monoclinic BiRh₃O₆ (Cm); ML-DFT-r2SCAN; predicted band gap: 0.52 eV
Pb(111) on LiCl(001) (rock salt structure); ML-r2SCAN+rVV10 with HSE06 band edges; electron barrier: 3.66 eV
amorphous Si-Mg-P-O (cation ratio Si:Mg:P = 84:14:2); ML-r2SCAN+rVV10 (remark: a learned potential made the glass); formation energy: -2.95 eV/atom
trigonal YAl₃Cl₁₂ (P3₁12); ML-r2SCAN+rVV10; shear modulus: 4.53 GPa
V₃B₄(001) [Immm] contact on BaHCl(001) [P4/nmm]; ML-r2SCAN+rVV10 with HSE06 band edges (remark: this method failed a lab check); electron barrier: 0.84 eV
Ga₂AsP(110)/VNi₂ interface; ML-DFT-r2SCAN; interface energy: 0.79 J/m²
Ga₀.₅Al₀.₅N/Al₀.₈₁₂₅In₀.₁₈₇₅N heterojunction, strained to ZnO (0001); ML-HSE06 with spin–orbit coupling (remark: this method failed a lab check); hole barrier from the first layer into the second: 0.06 eV
monoclinic YAsF₈ (P2₁/m); ML-r2SCAN and r2SCAN+rVV10; electronic permittivity: 2.17
Ba5SrC21 (I41/acd); ML-r2SCAN+rVV10; shear modulus: 45.8 GPa
triclinic Rb₅WSbSe₈ (P1̄); ML-r2SCAN+rVV10; energy of formation: -0.97 eV per atom
crystalline Nb3MoN4 on amorphous ZrO2 with 2 O/nm² between them; ML-DFT-r2SCAN (remark: a learned potential made the glass); unrelaxed work of separation: 3.84 J/m²
monoclinic Ag₂HgGeSeS₃ (Cm); an ML model of an optimally tuned hybrid with spin-orbit coupling; predicted band gap: 1.24 eV
monoclinic BaSrYTaO₆ (Pc); ML-DFT-r2SCAN; bulk modulus: 145 GPa
C13H12AuF3O3 (P-1); ML-r2SCAN+rVV10; mean electron mass: 5.0 electron masses
monoclinic C₆H₁₁Cl₃O₂ (P2₁); ML-r2SCAN+rVV10; predicted band gap: 5.34 eV
amorphous Ge₃Te₂; an ML model of a learned potential; density: 5.24 g/cm³